ML-r2SCAN predicts that ReYO (Pnma) has a predicted energy band gap of 0.00 eV.
ML-r2SCAN gives Zn3Sc4Se8 (C2/m) a predicted energy band gap of 0.00 eV.
ML-r2SCAN gives AuIr4La2Si3 (P-4m2) a predicted energy band gap of 0.00 eV.
ML-r2SCAN predicts that InCu2Pt9 (P4/mmm) has a predicted energy band gap of 0.00 eV.
ML-r²SCAN+rVV10 predicts that Al4La5Br4 (I4/mcm) has a predicted energy band gap of 0.00 eV.
ML-r2SCAN predicts that Ca3AsO6 (P21/c) has a predicted energy band gap of 0.00 eV.
ML-r²SCANh gives In2AlP3 (F-43m) a predicted energy band gap of 2.29 eV.
ML-r²SCAN+U gives GaBiSc2O6 (P-1) a predicted energy band gap of 3.20 eV.
ML-r2SCAN gives Be3Cs2Se4 (P2/c) a predicted energy band gap of 3.40 eV.
ML-r²SCAN+U+rVV10 gives FrRu2Br8 (C2/m) a predicted energy band gap of 0.00 eV.
ML-r2SCAN predicts that Al4SrBaS8 (P21) has a predicted energy band gap of 3.86 eV.
ML-r²SCAN+rVV10 gives K3AlZnIn2Se8 (C2/c) a predicted energy band gap of 1.84 eV.
ML-r2SCAN gives CdHgNi2 (Pmm2) a predicted energy band gap of 0.00 eV.
ML-r2SCAN gives Sc3AuSb (Imma) a predicted energy band gap of 0.00 eV.
ML-r2SCAN predicts that ZrSc4Al3Ge3Ir12 (P31m) has a predicted energy band gap of 0.00 eV.
ML-r2SCAN gives TaSnF7 (P21/m) a predicted energy band gap of 4.59 eV.